Machine-learning estimates, not calculations

Compound, Symmetry, System, Method, Result
β-Si3N4, -, Re(i) with charge 0, ML-r2SCAN, migration enthalpy 0.87 eV
GaN, -, "interstitial Cr atom in the +1 charge state, wurtzite", estimated r2SCAN, hopping barrier for long-range diffusion 1.5 eV
Si2N2O, -, "vacancy-mediated Se_N (V_N partner) with charge +2, orthorhombic", ML-estimated r2SCAN, diffusion barrier 4.45 eV
"zircon, ZrSiO4", -, Br atom at an interstitial site carrying total charge +1, ML-estimated r2SCAN, kinetic barrier to long-range diffusion 0.27 eV
SiC, P63mc, "C-site Nb with an adjacent C vacancy with charge +2, 4H", estimated r2SCAN, activation energy for migration 5.8 eV
GeO2, -, "Mn(i) [+3], α-quartz", ML-estimated HSE06, rate-limiting migration barrier 0.38 eV
zinc-blende ZnTe, -, "I_Te–V_Te pair, q = -1", ML-predicted HSE06, migration barrier 2.32 eV
ZnS, F-43m, "Te on interstitial sites, q = +2, zinc-blende", estimated HSE06, rate-limiting migration barrier 0.96 eV
HfO2, Pca21, "Fe migration by the vacancy mechanism, polar orthorhombic, on Hf's site, paired with a vacancy of Hf, charge -3", surrogate HSE06, rate-limiting migration barrier 2.81 eV
InGaAs2, P-4m2, "interstitial tungsten diffusion, ordered zinc-blende, charge 0", surrogate HSE06, migration barrier 0.84 eV
orthorhombic YF3, -, mobile interstitial Cu [+1], surrogate HSE06, hopping barrier for long-range diffusion 1.09 eV
GaAs, F-43m, "interstitially diffusing Ni in charge state +2, zinc-blende", ML-predicted r2SCAN, energy barrier for diffusion (excluding formation) 0.58 eV